Task: estimate the ML-r2SCAN with HSE06 band edges result for C at the N position in chalcopyrite BeGeN2 (remark: further charges may be stable).
Answer: (0/−) charge transition level above the VBM 1.67 eV

Q: What does ML-hybrid DFT (HSE06) give for N at the O position in C6H5K2NaO7 (P-1, #2) (remark: further charges may be stable)?
A: The (0/−) charge transition level above the VBM is 3.69 eV.

Q: What does ML-r2SCAN with HSE06 band edges give for the Cu vacancy in Li2Cu4S3 (C2/m, #12) (remark: further charges may be stable)?
A: The (0/−) charge transition level above the VBM is 0.01 eV.

Task: estimate the ML-r2SCAN with HSE06 band edges result for C at the P position in ordered In0.5Al0.5P (P-4m2, #115) (remark: further charges may be stable).
Answer: (0/−) charge transition level above the VBM 0.06 eV

Task: estimate the ML-r2SCAN with HSE06 band edges result for the As vacancy in ordered MgGeAs0.5P1.5 (C2, #5) (remark: further charges may be stable).
Answer: (0/−) charge transition level above the VBM 0.84 eV

Task: estimate the ML-r2SCAN with HSE06 band edges result for C at the O position in La2O3 (Ia-3, #206) (remark: further charges may be stable).
Answer: (0/−) charge transition level above the VBM 3.08 eV

Task: estimate the ML-hybrid DFT (HSE06) result for F at the O position in Be2GeON2 (Cmc2_1, #36) (remark: further charges may be stable).
Answer: (0/−) charge transition level above the VBM 4.00 eV

Q: What does ML-r2SCAN+rVV10 with HSE06 band edges give for Ag vacancy in Ag2MgSnTe4 (I-42m) (remark: further charges may be stable)?
A: The (0/−) charge transition level above the VBM is 0.05 eV.

Task: estimate the ML-DD-RSH-CAM result for a P-on-In antisite defect in ordered In0.5Ga0.5P (P-4m2, #115) (remark: further charges may be stable).
Answer: (0/−) charge transition level above the VBM 1.77 eV

Q: What does ML-hybrid DFT (HSE06) give for F on O's site in Sc2Mo3O12 (Pbcn) (remark: further charges may be stable)?
A: The (0/−) charge transition level above the VBM is 5.16 eV.

Task: estimate the ML-r2SCAN with HSE06 band edges result for O at the F position in BaZnF4 (Cmc2_1, #36) (remark: further charges may be stable).
Answer: (0/−) charge transition level above the VBM 2.85 eV

Q: What does ML-hybrid DFT (HSE06) give for N on S's site in BS2 (P21/c) (remark: further charges may be stable)?
A: The (0/−) charge transition level above the VBM is 1.12 eV.

Task: estimate the ML-r2SCAN with HSE06 band edges result for N at the O position in Y2O2S (P-3m1, #164) (remark: further charges may be stable).
Answer: (0/−) charge transition level above the VBM 1.13 eV

Task: estimate the ML-hybrid DFT (HSE06) result for Sb at the Se position in AgScSe2 (P-3m1, #164) (remark: further charges may be stable).
Answer: (0/−) charge transition level above the VBM 0.29 eV

Q: What does ML-r2SCAN with HSE06 band edges give for Nb on Hf's site in Sr2HfO4 (I4/mmm) (remark: further charges may be stable)?
A: The (0/−) charge transition level above the VBM is 4.58 eV.

Q: What does ML-hybrid DFT (HSE06) give for Sb on Si's site in MgSiSb2 (I-42d) (remark: further charges may be stable)?
A: The (0/−) charge transition level above the VBM is 1.22 eV.

Task: estimate the ML-r2SCAN with HSE06 band edges result for Co at the Y position in Y4Al2O9 (P2_1/c, #14) (remark: further charges may be stable).
Answer: (0/−) charge transition level above the VBM 2.81 eV

Q: What does ML-r2SCAN with HSE06 band edges give for Sm at the Pt position in ZnPtF6 (R-3, #148) (remark: further charges may be stable; 4f levels left out)?
A: The (0/−) charge transition level above the VBM is 1.24 eV.

Q: What does ML-r2SCAN with HSE06 band edges give for N on Se's site in GeIrSe (P21) (remark: further charges may be stable)?
A: The (0/−) charge transition level above the VBM is 0.34 eV.

Q: What does ML-r2SCAN with HSE06 band edges give for Mg at the Ga position in Ca3Ga2N4 (C2/c, #15) (remark: further charges may be stable)?
A: The (0/−) charge transition level above the VBM is 0.31 eV.

Q: What does ML-DD-RSH-CAM give for Ra at the Bi position in BiPO4 (Cmcm, #63) (remark: further charges may be stable)?
A: The (0/−) charge transition level above the VBM is 1.32 eV.

Task: estimate the ML-r2SCAN+rVV10 with HSE06 band edges result for Mo at the Cd position in CdTe (P6_422, #181) (remark: further charges may be stable).
Answer: (0/−) charge transition level above the VBM 1.09 eV

Task: estimate the ML-r2SCAN with HSE06 band edges result for C at the N position in LiVN2 (P6_3/mmc, #194) (remark: further charges may be stable).
Answer: (0/−) charge transition level above the VBM 0.34 eV

Q: What does ML-r2SCAN with HSE06 band edges give for S vacancy in La2SSeF2 (R-3m) (remark: further charges may be stable)?
A: The (0/−) charge transition level above the VBM is 3.07 eV.